Predictions of a model fitted to DFT for real and hypothetical materials

[ML-r2SCAN] GaLu2O4 (I4/mmm): elastic modulus (E) = 193 GPa